ML estimates for real and hypothetical materials (not first-principles results).

Formula & Space group & Case & Theory & Remark & Result \\
\hline
LaCoGa$_2$ & Cmmm & - & ML-DFT-r2SCAN & - & estimated E$_g$ 0.0 eV \\
RbNH₂SO₃ & Pbca & aluminum-for-hydrogen substitution & ML-r2SCAN with HSE06 band edges & further charges may be stable & trap level E$_t$ − E$_v$ (-1/0) 6.0 eV \\
Co3BiMo2Cl18 & R3m & - & ML-DFT-HSE06 & - & clamped-ion dielectric permittivity ε(∞) 3.9 \\
ScTi$_2$C$_2$ & P6$_3$/mmc & (10$\bar{1}$1)-oriented surface & ML-DFT-r2SCAN & - & E$_{surf}$ 2.1 J/m2 \\